Estimated by a model fitted to DFT

We ran surrogate r2SCAN+rVV10 on Sr(001) on top of InTaO4(−111) (wolframite structure) (remark: this method failed a lab check: a work of adhesion's change between two substrates) and found that its work of interfacial separation per unit area is 2.4 J/m^2.
We ran surrogate r2SCAN+rVV10 on CuAu3(100) on PtTe(0001) and found that its interface separation energy is 1.4 J/m^2.
We ran surrogate r2SCAN+rVV10 on Pm-3n Mo3Ge(100) on Fm-3m Pd(100) and found that its interface separation energy is 4.7 J/m^2.
When Pm-3m Fe4N(100) on C2/m Hf2Te(001) is calculated with surrogate r2SCAN+rVV10, the interface separation energy is 2.3 J/m^2.
We ran surrogate r2SCAN+rVV10 on Co2Si(101) on PdHg(110) and found that its interface separation energy is 3.1 J/m^2.
When Rh(001) on top of WSi2(110) (molybdenum disilicide structure) is calculated with surrogate r2SCAN+rVV10 (remark: this method has passed no lab check, and failed one on pairs that react), the work of interfacial separation per unit area is 5.3 J/m^2.
We ran surrogate r2SCAN+rVV10 on HoTl(111) on Mg2Sn(111) (remark: this method failed a lab check: work of separation) and found that its interface separation energy is 1.4 J/m^2.
We ran surrogate r2SCAN+rVV10 on P63/mmc Mg(10-11) on P-3m1 TiSe2(0001) and found that its interface separation energy is 1.2 J/m^2.
When Y4C5(110) on Ta2N(10-10) is calculated with surrogate r2SCAN+rVV10, the interface separation energy is 2.9 J/m^2.
We ran surrogate r2SCAN+rVV10 on Pm-3m CoAl(110) on F-43m TbNiSb(110) (remark: this method failed a lab check: work of separation) and found that its interface separation energy is 2.5 J/m^2.
When LaSe(100) on YB4(001) is calculated with surrogate r2SCAN+rVV10, the interface separation energy is 2.4 J/m^2.
When Co2MnSi(111) on TaSi2(0001) is calculated with surrogate r2SCAN+rVV10, the interface separation energy is 4.5 J/m^2.
When Zr5Ge3(10-10) on BAs(110) is calculated with surrogate r2SCAN+rVV10 (remark: this method failed a lab check: work of separation), the interface separation energy is 3.3 J/m^2.
When Al(110) on SrF2(110) is calculated with surrogate r2SCAN+rVV10 (remark: this method failed a lab check: work of separation), the interface separation energy is 0.6 J/m^2.
We ran surrogate r2SCAN+rVV10 on Pbam Y4C5(110) on Im-3m K(111) and found that its interface separation energy is 0.7 J/m^2.
We ran surrogate r2SCAN+rVV10 on SrBi2Ta2O9(100) on Bi2SiO5(100) and found that its interface separation energy is 2.8 J/m^2.
We ran surrogate r2SCAN+rVV10 on HfW2(110) on CoSi(110) and found that its interface separation energy is 4.9 J/m^2.
We ran surrogate r2SCAN+rVV10 on Li(110) on RaF2(111) (remark: this method failed a lab check: work of separation) and found that its interface separation energy is 0.5 J/m^2.
We ran surrogate r2SCAN+rVV10 on SmRh(100) on MgV2O6(10-1) (remark: this method failed a lab check: work of separation) and found that its interface separation energy is 2.7 J/m^2.
When PtTe2(0001) on MnPd(101) is calculated with surrogate r2SCAN+rVV10, the interface separation energy is 1.5 J/m^2.
We ran surrogate r2SCAN+rVV10 on W(110) on top of LaInO3(010) (orthorhombic perovskite structure) (remark: this method failed a lab check: a work of adhesion's change between two substrates) and found that its work of interfacial separation per unit area is 2.9 J/m^2.
When Ga(010) on Pd2Si(10−11) (Fe2P structure) is calculated with surrogate r2SCAN+rVV10 (remark: this method has passed no lab check, and failed one on pairs that react), the work of interfacial separation per unit area is 2.4 J/m^2.
We ran surrogate r2SCAN+rVV10 on F-43m SiGe(110) on Pm-3m KZnF3(110) and found that its interface separation energy is 1.4 J/m^2.
When BaF2(110) on TiNiSn(110) is calculated with surrogate r2SCAN+rVV10, the interface separation energy is 1.1 J/m^2.